Estimates for ideal, clean interfaces

ML-estimated r2SCAN+rVV10 run on Pm3̄m HoMg (100) deposited on Fm3̄m Au (111) finished: work of separation = 3.26 J/m²
ML-estimated r2SCAN+rVV10 run on P4/mmm CuAu (101) deposited on Pnma GaO₂H (100) (remark: this method failed a lab check: work of separation) finished: work of separation = 0.95 J/m²
ML-estimated r2SCAN+rVV10 run on Fm3̄m Au (111) deposited on Cmcm Hf₃AlN (021) finished: work of separation = 3.91 J/m²
ML-estimated r2SCAN+rVV10 run on P63/mmc Re(10-10) on Im-3m Mo(100) finished: work of separation = 5.25 J/m²
ML-estimated r2SCAN+rVV10 run on I4/m Zr₅Te₄ (110) deposited on Cmcm CrB (111) finished: work of separation = 1.73 J/m²
ML-estimated r2SCAN+rVV10 run on SrVO₃ (110) covered by Sr (001) (remark: this method has passed no lab check, and failed one on pairs that react) finished: work of separation = 1.61 J/m²
ML-estimated r2SCAN+rVV10 run on P-6m2 WC(10-10) on C2/m Gd3BiO3(20-1) (remark: this method failed a lab check: work of separation) finished: work of separation = 2.52 J/m²
ML-estimated r2SCAN+rVV10 run on Fd3̄m PrPt₂ (100) deposited on Pnma Cr₃C₂ (001) finished: work of separation = 3.86 J/m²
ML-estimated r2SCAN+rVV10 run on Pm3̄m ErMg (100) deposited on I4/mmm Pt₂Si (100) finished: work of separation = 3.8 J/m²
ML-estimated r2SCAN+rVV10 run on Fm3̄m Au (111) deposited on P3̄m1 SiTe₂ (101̄0) finished: work of separation = 0.88 J/m²
ML-estimated r2SCAN+rVV10 run on Aea2 Si2CN4(100) on P4/nmm BaHBr(001) finished: work of separation = 0.59 J/m²
ML-estimated r2SCAN+rVV10 run on F4̄3m GaP (110) deposited on Cmcm DyCl₃ (010) finished: work of separation = 0.21 J/m²
ML-estimated r2SCAN+rVV10 run on Pbcn CaNb₂O₆ (010) deposited on Pm3̄m K₃OI (110) finished: work of separation = 0.5 J/m²
ML-estimated r2SCAN+rVV10 run on F4̄3m ScPtSb (100) deposited on F4̄3m ZrCoBi (100) finished: work of separation = 2.49 J/m²
ML-estimated r2SCAN+rVV10 run on Pm3̄m HfRu (100) deposited on P6₃/mmc Cd (101̄1) finished: work of separation = 3.21 J/m²
ML-estimated r2SCAN+rVV10 run on Pm3̄m HfIr₃ (111) deposited on Pnnm RuSb₂ (101) (remark: this method failed a lab check: work of separation) finished: work of separation = 3.24 J/m²